Output of a DFT surrogate for materials that may not exist (not first-principles results):

Within ML-r2SCAN with HSE06 band edges, a TiPdGe contact on ZnTe(001) (remark: this method failed a lab check) is found to have an electron barrier of 1.2 eV.
a Pd contact on Si(111), with Pd segregation was studied in ML-r2SCAN with HSE06 band edges (remark: this method failed a lab check), where its electron barrier equals 0.6 eV.
Within ML-r2SCAN with HSE06 band edges, CoP on AlGaN2(10-10) (remark: this method failed a lab check) is found to have an electron barrier of 1.5 eV.
a Ti2Cu3 contact on ZnO(0001) was studied in ML-r2SCAN with HSE06 band edges (remark: this method failed a lab check), where its electron barrier equals -0.7 eV.
a TaB contact on GaAs(100) was studied in ML-r2SCAN with HSE06 band edges (remark: this method failed a lab check), where its electron barrier equals 0.7 eV.
a MgEr contact on β-Ga2O3(-201) was studied in ML-r2SCAN with HSE06 band edges (remark: this method failed a lab check; 4f levels left out), where its electron barrier equals -0.3 eV.
a BaSi contact on InGaP2(110) was studied in ML-r2SCAN with HSE06 band edges (remark: this method failed a lab check), where its electron barrier equals 0.8 eV.
Within ML-r2SCAN with HSE06 band edges, LaSn3 on AlP(110) (remark: this method failed a lab check) is found to have an electron barrier of 0.8 eV.
ZrNi3 on N-terminated diamond(110) was studied in ML-r2SCAN with HSE06 band edges (remark: this method failed a lab check), where its electron barrier equals 2.7 eV.
a Ti2Ga contact on AlN(10-10) was studied in ML-r2SCAN with HSE06 band edges (remark: this method failed a lab check), where its electron barrier equals 2.3 eV.
Within ML-r2SCAN with HSE06 band edges, a CuGa2 contact on Si(111), with Se segregation (remark: this method failed a lab check) is found to have an electron barrier of 0.5 eV.
Within ML-r2SCAN with HSE06 band edges, a ScIr contact on AlGaN2(000-1) (remark: this method failed a lab check) is found to have an electron barrier of 1.8 eV.
Within ML-r2SCAN with HSE06 band edges, Dy on 6H-SiC(0001) (remark: this method failed a lab check; 4f levels left out) is found to have an electron barrier of 0.9 eV.
Within ML-r2SCAN with HSE06 band edges, Rh2Si on 6H-SiC(0001) (remark: this method failed a lab check) is found to have an electron barrier of 1.2 eV.
a HfIr3 contact on ZnO(10-10) was studied in ML-r2SCAN with HSE06 band edges (remark: this method failed a lab check), where its electron barrier equals -0.2 eV.
an YIr contact on 3C-SiC(110) was studied in ML-r2SCAN with HSE06 band edges (remark: this method failed a lab check), where its electron barrier equals 0.6 eV.